# A fitted model's guesses for materials that may not exist

With ML-r²SCAN, we obtain for Sr2Zr2InO5 (Cmcm) a modulus of rigidity (G) of 57 GPa.
Calculations on the rhombohedral LiPb(10-11)/tetragonal BaSrTi₂O₆(110) [perovskite (100)] contact with ML-r2SCAN+rVV10 with HSE06 band edges (remark: this method failed a lab check) yield a Schottky barrier height for electrons of 0.04 eV.
Calculations on a dilute Sr solute in Sc (Im-3m) with ML-r²SCAN yield an enthalpy of solution from the pure element of 1.64 eV.
Calculations on an AuGa₂/4H-SiC(000-1) stack with ML-r2SCAN with HSE06 band edges (remark: this method failed a lab check) yield a Schottky barrier height for electrons of 2.32 eV.
Calculations on CdIn₂O₄ (Fd-3m) (absolute temperature 300 K) with ML-r²SCAN yield a κL (isotopically pure) of 17.4 W m⁻¹ K⁻¹.
With ML-r2SCAN+rVV10 with HSE06 band edges, we obtain for SnO monolayer/Pd(100) (remark: this method failed a lab check) a Schottky barrier height for electrons of 2.08 eV.
Calculations on cubic InSb(100)/cubic HfN(100) with ML-r2SCAN+rVV10 (remark: this method failed a lab check) yield a W_sep of 1.35 J m⁻².
With ML-r2SCAN+rVV10, we obtain for amorphous Mg89Ga11 at 1.639 g/cm³ (remark: a learned potential made the glass) a Young's modulus (Y) of 36.8 GPa.
Calculations on amorphous Si₀.₉Lu₀.₁O₁.₉₅ deposited on Si with ML-r2SCAN with hybrid band edges (remark: a learned potential made the glass; this method failed a lab check) yield a conduction band discontinuity (Si₀.₉Lu₀.₁O₁.₉₅ minus Si) of 2.81 eV.
With ML-r2SCAN, from the Fermi surface, we obtain for CeMn₆Co₆B₆ (R-3m) a mean plasma energy ħω_p of 1.85 eV.
With ML-r²SCAN, we obtain for Zn3Fe2GeS8 (P-1) a predicted VBM–CBM gap of 0.94 eV.
Calculations on Y₈CoAu₂ (C2/m) with ML-GGA-PBEsol yield a K0 of 60 GPa.
With ML-r²SCAN, we obtain for AcIrSe3 (Pnma) a static dielectric constant of 20.6.
With ML-r2SCAN+rVV10, we obtain for SiCl (C2/m) an effective mass of a hole (m*h) of 0.58 mₑ.
Calculations on PbTiO₃ (Pcca) with ML-HSE yield an ion-clamped dielectric constant of 4.60.
Calculations on UMn2Ge2 (I4mm) with ML-r²SCAN yield an intrinsic resistivity at 300 K of 107 micro-ohm cm.
Calculations on PbSn₃Se₄ (P2₁/m) with ML-GW (G0W0@HSE06) yield a predicted VBM–CBM gap of 1.16 eV.
Calculations on brookite-type TiO₂(001) with a Zn(0001) overlayer with ML-r2SCAN+rVV10 (remark: this method failed a lab check) yield a W_sep of 0.58 J m⁻².
Calculations on a dilute solid solution of magnesium in fcc Co with ML-r²SCAN yield an enthalpy of solution from the pure element of 0.68 eV.
Calculations on a cubic Si(111)/rhombohedral Bi₂Se₃(0001) stack with ML-r2SCAN+rVV10 with HSE06 band edges yield a band offset VBM(Si) − VBM(Bi₂Se₃) of 0.27 eV.
With ML-RPBE, we obtain for GaIrBe₄ (111) (F-43m) a ΔE_O (RPBE) of -1.43 eV.
Calculations on Cu(111) on OsB2(210) (ruthenium diboride structure) with ML-r2SCAN+rVV10 (remark: this method failed a lab check) yield a W_sep of 3.13 J m⁻².
Calculations on amorphous Ge69Al31 oxide with ML-r²SCAN (remark: a learned potential made the glass) yield a static k value of 6.91.
With ML-r²SCAN, we obtain for MgCoGaO4 (Imma) an electron band mass of 0.90 mₑ.